Surrogate-model predictions

ML-estimated r2SCAN run on SiC (carborundum) [F-43m, #216], diffusion of interstitial phosphorus, 3C, 3+ charge state finished: migration barrier = 2.41 eV
estimated HSE06 run on GaAs (gallium(III) arsenide), (Cl_As + Zn_Ga) complex (remark: shallow levels aren't counted) finished: (-1/+1) defect level above the top of the valence band = 1.28 eV
ML-estimated HSE06 run on α-stannous oxide, (Be_Sn + Mg_Sn) complex finished: binding energy Eb (p-type limit, EF = Ev, isolated defects minus complex) = 0.28 eV
ML-estimated HSE06 run on ordered Hf0.5Zr0.5O2 [Pc, #7], (Ca_Hf + O_i) complex, ordered arrangement of the alloy atoms finished: binding energy Eb (neutral pair from neutral constituents, isolated defects minus complex) = 1.46 eV
ML-estimated HSE06 run on zinc blende Si0.5Ge0.5 [F-43m, #216], (As_Si + Cr_i) complex, ordered arrangement of the alloy atoms (remark: shallow levels aren't counted) finished: (+1/+2) defect level below the bottom of the conduction band = 0.7 eV
surrogate HSE06 run on Si (elemental silicon), (Pd_Si + Cu_i) complex finished: binding energy Eb (neutral pair from neutral constituents, isolated defects minus complex) = 1.05 eV
surrogate HSE06 run on rutile GeO2 [P42/mnm], interstitial Be next to interstitial Cl finished: binding energy Eb (Be_i^+2 + Cl_i^+1 -> (Be_i–Cl_i)^+3, isolated defects minus complex) = -0.25 eV
ML-HSE06 run on Si2N2O [Cmc21], interstitial Mn next to interstitial Si (remark: shallow levels aren't counted) finished: (+3/+4) defect level above the top of the valence band = 0.83 eV